Estimated by a model fitted to DFT

Task: estimate the ML-HSE result for Li substituting for Hf next to Si substituting for O in polar orthorhombic HfO2 [Pca21].
Answer: binding energy (positive if they attract) (Li_Hf(-3) + Si_O(+4) → Li_Hf–Si_O(+1)) 4.68 eV

Task: estimate the surrogate HSE result for Cd substituting for Ca next to Y substituting for Ca in CaF2 [Fm-3m] (remark: shallow levels aren't counted).
Answer: transition level below conduction band (+2/+1) 8.61 eV

Q: What does estimated HSE give for La substituting for Zn next to P substituting for Zn in sphalerite (ZnS)?
A: The binding energy (positive if they attract) (between neutral defects) is 2 eV.

Task: estimate the surrogate HSE result for Al on In's site next to interstitial F in InGaZnO4 [P2/m] (an ordered alloy) (remark: shallow levels aren't counted).
Answer: transition level above valence band (+1/0) 0.6 eV

Task: estimate the ML-HSE result for S on Si's site next to interstitial Cr in diamond cubic Si [Fd-3m].
Answer: binding energy (positive if they attract) (S_Si(0) + Cr_i(+1) → S_Si–Cr_i(+1)) 1.23 eV

Task: estimate the ML-HSE result for Nb substituting for Ga next to Ti substituting for Ga in beta-Ga2O3 (remark: shallow levels aren't counted).
Answer: transition level above valence band (+1/0) 3.71 eV

Task: estimate the ML-predicted HSE result for a vacancy of C next to interstitial Cu in 4H-SiC [P63mc] (remark: shallow levels aren't counted).
Answer: transition level above valence band (0/-1) 2.27 eV

Q: What does ML-estimated HSE give for Li substituting for Al next to a Fe interstitial defect in θ-Al2O3 [C2/m]?
A: The binding energy (positive if they attract) (Li_Al(0) + Fe_i(+2) → Li_Al–Fe_i(+2)) is 2.89 eV.

Q: What does ML-HSE give for a substitutional S impurity next to a C interstitial defect in diamond-cubic Ge?
A: The binding energy (positive if they attract) (Fermi level at the valence band's top) is 1.24 eV.

Q: What does surrogate HSE give for Fe substituting for Zr next to Y substituting for Zr in HfZrO4 [Pc] (an ordered alloy) (remark: shallow levels aren't counted)?
A: The transition level above valence band (-1/-2) is 1.38 eV.

Task: estimate the ML-estimated HSE result for Ga substituting for Zr next to K substituting for Zr in baddeleyite (ZrO2).
Answer: binding energy (positive if they attract) (Fermi level at mid-gap) 0.19 eV

Q: What does ML-predicted HSE give for F substituting for O next to Y substituting for Be in bromellite (BeO)?
A: The binding energy (positive if they attract) (F_O(-1) + Y_Be(-1) → F_O–Y_Be(-2)) is 4.14 eV.

Q: What does surrogate HSE give for Be substituting for Mg next to Zn substituting for Mg in periclase (MgO)?
A: The binding energy (positive if they attract) (Be_Mg(+1) + Zn_Mg(+1) → Be_Mg–Zn_Mg(+2)) is 0.12 eV.

Q: What does ML-predicted HSE give for Li on La's site next to P on O's site in hexagonal La2O3 [P-3m1]?
A: The binding energy (positive if they attract) (Li_La(-2) + P_O(-1) → Li_La–P_O(-3)) is 0.36 eV.

Task: estimate the ML-estimated HSE result for a substitutional O impurity next to a substitutional Sb impurity in C [Fd-3m] (remark: shallow levels aren't counted).
Answer: transition level above valence band (+2/+1) 0.22 eV

Task: estimate the ML-estimated HSE result for Cu substituting for B next to O substituting for N in h-BN [P63/mmc] (remark: shallow levels aren't counted).
Answer: transition level above valence band (0/-1) 1.83 eV

Q: What does surrogate r²SCAN give for Sb hopping between interstitial positions in BAs [F-43m] (zinc-blende, charge state +1)?
A: The migration barrier is 1.85 eV.

Task: estimate the ML-predicted HSE result for Sn hopping between interstitial positions in AlAs [F-43m] (zinc-blende, charge state +2).
Answer: migration barrier 1.45 eV

Task: estimate the ML-HSE result for As substituting for Zr next to Sn substituting for Zr in zircon (ZrSiO4) (remark: shallow levels aren't counted).
Answer: transition level above valence band (+1/-1) 3.64 eV

Q: What does estimated HSE give for interstitial Co next to interstitial Si in zinc-blende SiGe [F-43m] (an ordered alloy)?
A: The binding energy (positive if they attract) (Co_i(+1) + Si_i(0) → Co_i–Si_i(+1)) is 0.71 eV.

Q: What does surrogate HSE give for Ga on W's site next to interstitial K in 2H-WS2 [P63/mmc] (remark: shallow levels aren't counted)?
A: The transition level above valence band (-1/-2) is 0.63 eV.

Q: What does ML-HSE give for B substituting for Al next to Si substituting for N in w-AlN?
A: The binding energy (positive if they attract) (B_Al(0) + Si_N(+3) → B_Al–Si_N(+3)) is 2.79 eV.

Task: estimate the estimated HSE result for Nb on Ga's site next to Sn on Ga's site in wurtzite GaN [P63mc] (remark: shallow levels aren't counted).
Answer: transition level above valence band (+3/+2) 1.61 eV

Q: What does ML-HSE give for C on Sn's site next to Li on Sn's site in rutile SnO2 [P42/mnm] (remark: shallow levels aren't counted)?
A: The transition level above valence band (+1/0) is 0.74 eV.

Q: What does surrogate HSE give for an O-site vacancy next to a Li interstitial defect in bixbyite In2O3 [Ia-3]?
A: The binding energy (positive if they attract) (Fermi level at the conduction band's bottom) is -0.02 eV.

Q: What does ML-HSE give for interstitial Co next to interstitial Na in Cu2O [Pn-3m]?
A: The binding energy (positive if they attract) (Co_i(+1) + Na_i(+1) → Co_i–Na_i(+2)) is -0.45 eV.

Task: estimate the ML-predicted HSE result for Al substituting for Mo next to P substituting for S in 2H-MoS2.
Answer: binding energy (positive if they attract) (Al_Mo(-2) + P_S(-1) → Al_Mo–P_S(-3)) -0.81 eV

Task: estimate the ML-estimated HSE result for Cu substituting for Hf next to Ge substituting for Hf in hafnon (HfSiO4) (remark: shallow levels aren't counted).
Answer: transition level above valence band (-1/-2) 2.11 eV

Task: estimate the surrogate HSE result for C substituting for Se next to Si substituting for W in 2H-WSe2.
Answer: binding energy (positive if they attract) (Fermi level at the valence band's top) 0.31 eV

Task: estimate the ML-predicted HSE result for La on Ge's site next to N on O's site in rutile GeO2 [P42/mnm] (remark: shallow levels aren't counted).
Answer: transition level above valence band (-1/-2) 2.99 eV